Properties predicted by machine learning for materials that may not exist

We ran ML-r2SCAN meta-GGA on a (11-22) slab of Tl3AsO4 (space group P63, No. 173) (from the bulk band edges) and found that its E_vac − E_VBM is 5.60 eV. When a (010) slab of strontium calcium tantalum nitride SrCaTaN3 (space group Pccm, No. 49) (from the bulk band edges) is calculated with ML-r2SCAN meta-GGA, the E_vac − E_VBM is 2.70 eV. When a (10-14) slab of SrHf4(AsO4)6 (space group R-3, No. 148) (from the bulk band edges) is calculated with ML-HSE06 hybrid DFT, the E_vac − E_VBM is 8.62 eV. When a (110) slab of calcium ruthenium oxide CaRu2O6 (space group P42/mnm, No. 136) (from the bulk band edges) is calculated with ML-r2SCAN meta-GGA, the E_vac − E_VBM is 6.13 eV. When a (101) slab of chromium aluminum oxide CrAl3O6 (space group P-1, No. 2) (from the bulk band edges) is calculated with ML-HSE06 hybrid DFT, the E_vac − E_VBM is 7.83 eV. When a (100) slab of magnesium zirconium oxide Mg3Zr2O7 (space group Iba2, No. 45) (from the bulk band edges) is calculated with ML-HSE06 hybrid DFT, the E_vac − E_VBM is 6.83 eV. When a (001) slab of calcium chromium vanadium oxide Ca3Cr4V6O24 (space group P-1, No. 2) (from the bulk band edges) is calculated with ML-r²SCAN+U, the E_vac − E_VBM is 6.18 eV. We ran ML-r²SCAN+rVV10 on a (011) slab of cesium platinum sulfide Cs2PtS2 (space group Immm, No. 71) (from the bulk band edges) and found that its E_vac − E_VBM is 2.58 eV. When the (10-17) surface of SrLaO(OH)Se (space group R-3m) (from the bulk band edges) is calculated with ML-r2SCAN meta-GGA, the E_vac − E_VBM is 4.48 eV. We ran ML-r2SCAN meta-GGA on the (110) surface of B2O3 (space group Cmc21) (from the bulk band edges) and found that its E_vac − E_VBM is 8.23 eV. When a (011) slab of ABW-type LiZnAsO4·H2O (from the bulk band edges) is calculated with ML-HSE06 hybrid DFT, the E_vac − E_VBM is 8.32 eV. When a (100) slab of lanthanum iridium sulfide LaIrS3 (space group Pnma, No. 62) (from the bulk band edges) is calculated with ML-r2SCAN meta-GGA, the E_vac − E_VBM is 5.00 eV.